Machine-learning estimates, not calculations

compound & functional & remark & work of separation [J/m²] \\
\hline
P63/mcm Y5Si3(10-10) on P63/mmc Er(10-11) & ML-r²SCAN+rVV10 & - & 2.48 \\
MnPt(001)/NbB(010) junction & ML-r²SCAN+rVV10 & - & 4.28 \\
NdSe(100)/CaCO$_3$(10$\bar{1}$4) junction & ML-r²SCAN+rVV10 & this method failed a lab check: work of separation & 0.73 \\
Fm-3m InTe(111) on Fd-3m C(111) & ML-r²SCAN+rVV10 & this method failed a lab check: work of separation & 2.4 \\